formula & symmetry & theory & mean interband ε2 from 800 to 2500 nm \\
\hline
Sr7V4FeSi14Rh15 & I4/mmm & ML-r2SCAN & 29.5 \\
tetragonal Y$_{12}$AlCr$_5$In$_3$Rh$_9$ & P4/mmm, #123 & ML-r2SCAN & 34.8 \\
orthorhombic YWPt & Imma, #74 & ML-r2SCAN & 36.2 \\
monoclinic Ca$_3$MgP & P2$_1$/m, #11 & ML-r2SCAN+rVV10 & 19.0 \\
TbW6S8 & R-3 & ML-r2SCAN & 2.2 \\
orthorhombic Y$_2$Ni$_5$Zn$_5$ & Pmmm, #47 & ML-r2SCAN & 37.1 \\
Zr4GaB5 & I4/mmm & ML-r2SCAN & 28.7 \\
CaAlGe5 & R3m & ML-r2SCAN & 9.4 \\
Pd12AlSn3 & Fd-3m & ML-r2SCAN & 40.2 \\
monoclinic AlHf$_2$Se$_4$ & P2/m, #10 & ML-r2SCAN+rVV10 & 6.1 \\
TbBi9Pd2 & C2/c & ML-r2SCAN & 61.2 \\
cubic GaCu & Pm$\bar{3}$m, #221 & ML-r2SCAN & 45.3 \\